# Output of a DFT surrogate for possibly hypothetical materials (not calculations)

* Cmcm Ta3N5(110) on R-3 MgPdF6(0001): ML-r2SCAN+rVV10 with HSE06 band edges valence offset (film less substrate) 2.9 eV
* rhombohedral TlSbTe2(10-14) deposited on cubic InP(110): ML-r2SCAN+rVV10 with HSE06 band edges valence offset (film less substrate) 0.7 eV
* hexagonal WSe2(0001) deposited on tetragonal CuInSe2(110), coincidence cell 2: ML-r2SCAN+rVV10 with HSE06 band edges valence offset (film less substrate) 0.3 eV
* R-3m BaSiF6(11-20) on Fd-3m Ge(100): ML-r2SCAN+rVV10 with HSE06 band edges valence offset (film less substrate) -6.3 eV
* I4/mmm RbAgO(110) on Fd-3m Sn(110): ML-r2SCAN+rVV10 with HSE06 band edges valence offset (film less substrate) -2.0 eV
* rhombohedral BaSnF6(10-10) deposited on cubic KMnF3(100): ML-r2SCAN+rVV10 with HSE06 band edges valence offset (film less substrate) -4.6 eV
* orthorhombic K2SO4(100) deposited on YSbS3(001) (Pnma): ML-r2SCAN+rVV10 with HSE06 band edges valence offset (film less substrate) -1.1 eV
* cubic TlBr(110) deposited on tetragonal Cu2WS4(001): ML-r2SCAN+rVV10 with HSE06 band edges valence offset (film less substrate) 0.6 eV
* Pnma LaAsTe(101) on I-42d CuInTe2(001): ML-r2SCAN+rVV10 with HSE06 band edges valence offset (film less substrate) 0.0 eV
* hexagonal Ca5P3O12F(0001) deposited on rhombohedral RbErS2(0001): ML-r2SCAN+rVV10 with HSE06 band edges (remark: 4f levels left out) valence offset (film less substrate) -4.4 eV
* P21/c ZrO2(110) on F-43m AlSb(110): ML-r2SCAN+rVV10 with HSE06 band edges valence offset (film less substrate) -3.8 eV
* Im-3 CoSb3(110) on R-3c InF3(0001): ML-r2SCAN+rVV10 with HSE06 band edges valence offset (film less substrate) 5.4 eV